Estimates for ideal, clean interfaces

Crystal	Functional	Remark	Ideal work of separation [J m⁻²]
TiRe (111) on a PdCu₃ (111) substrate	ML-r2SCAN+rVV10	-	3.75
Tc (101̄1) on a CuAu (110) substrate	ML-r2SCAN+rVV10	-	4.15
ZnF₂ (100) (rutile type) covered by Be (0001)	ML-r2SCAN+rVV10	this method has passed no lab check, and failed one on pairs that react	1.34
Ta-terminated Ta₂N (101̄1) (ε-Fe2N type) covered by Bi (0001)	ML-r2SCAN+rVV10	this method has passed no lab check, and failed one on pairs that react	2.57
R-3m RbPrSe2(0001) on I-42d AgAlTe2(101)	ML-r2SCAN+rVV10	-	0.28
In (001) on a HfGeO₄ (001) substrate	ML-r2SCAN+rVV10	this method failed a lab check: work of separation	0.46
TlAlF₄ (001) on a rhombohedral Ga₂O₃ (011̄2) substrate	ML-r2SCAN+rVV10	-	0.52
Pm-3m LuMg(100) on P63/mmc Pm(0001)	ML-r2SCAN+rVV10	-	2.1
P21/m NbSe3(10-1) on I-42d AgAlSe2(101)	ML-r2SCAN+rVV10	this method failed a lab check: work of separation	0.32
I4/mmm ZrH2(101) on P63/mmc C(0001)	ML-r2SCAN+rVV10	-	0.48
Fe₃O₄ (110) on a Fe (110) substrate	ML-r2SCAN+rVV10	-	3.23
TaNi₃ (010) on a cubic ZrO₂ (111) substrate	ML-r2SCAN+rVV10	this method failed a lab check: work of separation	2.37
F-43m LiZnN(110) on C2/m BaBiO3(111)	ML-r2SCAN+rVV10	-	1.88
V (100) on an AlAs (110) substrate	ML-r2SCAN+rVV10	this method failed a lab check: work of separation	2.76
tetragonal BaTiO₃ (210) on an AlInAs₂ (100) [zincblende (110)] substrate	ML-r2SCAN+rVV10	-	1.05
Hf₃AlN (001) on a CuS₂ (100) substrate	ML-r2SCAN+rVV10	-	3.94